Rough figures, taken from calculations and perturbed at random.

Approximate DFT-HSE06 energy of segregation from the silicon interior to the interface for substitutional Sn on Ge or Si sites at the Si0.5Ge0.5/Si(111) interface (1.95×10¹⁴ cm⁻²) (remark: the alloy is an ordered stand-in): 0.05 eV.
The energy to transfer the dopant from the In0.5Ga0.5P interior to the interface for As- or P-site Se at the In0.5Ga0.5P-on-GaAs(001) interface (1.56×10¹⁴ cm⁻²), according to approximate DFT-HSE06, is 0.06 eV.
If approximate DFT-r2SCAN is used for S in place of Ge or Si at the interface of Ge on Si(110) (0.8×10¹⁴ per cm²), the resulting energy of segregation from the germanium interior to the interface is about 0.07 eV.
With exchange and correlation described by approximate DFT-r2SCAN, the energy of segregation from the silicon interior to the interface for the Si0.5Ge0.5/Si(111) heterojunction with Br incorporated interstitially at the interface (0.65×10¹⁴ cm⁻²) (remark: another sort of site lies lower; the alloy is an ordered stand-in) is -0.4 eV.
We consider Se replacing As at the interface between In0.5Al0.5As and the In0.5Ga0.5As(001) substrate (1.44×10¹⁴ cm⁻²), for which the approximate DFT-HSE06 energy to transfer the dopant from the In0.5Ga0.5As interior to the interface is 0.0 eV.
Here the energy of segregation from the germanium interior to the interface for Sn in place of Ge at the interface of GaAs on Ge(001) (1.55×10¹⁴ per cm²) is given by approximate DFT-r2SCAN as about -0.24 eV.
The approximate DFT-r2SCAN number for the energy to transfer the dopant from the In0.5Ga0.5As interior to the interface of Te replacing As at the interface between In0.5Al0.5As and the In0.5Ga0.5As(001) substrate (1.44×10¹⁴ cm⁻²) is 0.2 eV.
The table lists the approximate DFT-r2SCAN energy of segregation from the silicon interior to the interface for N in place of Ge or Si at the interface of Si0.75Ge0.25 on Si(001) (0.84×10¹⁴ per cm²) (remark: another sort of site lies lower; the alloy is an ordered stand-in; a nearly equal site gives another shift) as -0.1 eV.
Approximate DFT-HSE06 | substitutional C on Ge or Si sites at the Si0.75Ge0.25/Si(001) interface (1.69×10¹⁴ cm⁻²) (remark: the alloy is an ordered stand-in) | energy of segregation from the silicon interior to the interface | about -0.05 eV
In approximate DFT-HSE06, the energy to transfer the dopant from the GaN interior to the interface associated with Al- or Ga-site Mn at the Al0.25Ga0.75N-on-GaN(0001) interface (2.85×10¹⁴ cm⁻²) is about 0.0 eV.
Q: What is the approximate DFT-r2SCAN energy of segregation from the silicon interior to the interface for interstitial lithium at the interface of silicon grown on (001)-oriented Si0.75Ge0.25 (1.66×10¹⁴ cm⁻²) (remark: the alloy is an ordered stand-in)? A: about -0.07 eV.
With the approximate DFT-r2SCAN functional, the energy to transfer the dopant from the Al0.5Ga0.5As interior to the interface for Be in place of Al or Ga at the interface of Al0.5Ga0.5As on GaAs(001) (0.78×10¹⁴ per cm²) works out to about -0.16 eV.
Using approximate DFT-HSE06, we find that the energy of segregation from the germanium interior to the interface for substitutional Sb on Ge or Si sites at the Ge/Si(110) interface (1.59×10¹⁴ cm⁻²) is about 0.05 eV.
If approximate DFT-HSE06 is used for GaAs on Ge(001) with P incorporated on Ge sites at the interface (1.55×10¹⁴ cm⁻²), the resulting energy of segregation from the germanium interior to the interface is about -0.1 eV.
